Estimated by a model fitted to DFT

At the ML-estimated HSE level, the Hf–vacancy complex (Hf_{B}–v_{B}) in cubic BAs in F-43m, #216 shows an association energy (Fermi level in the middle of the gap, positive if bound) of 1.48 eV.
At the ML-estimated HSE level, the O–Se complex (O_{N}–Se_{N}) in hexagonal BN shows an association energy ((O_{N}-Se_{N})⁺² from O_{N}⁺¹ + Se_{N}⁺¹, positive if bound) of -0.95 eV.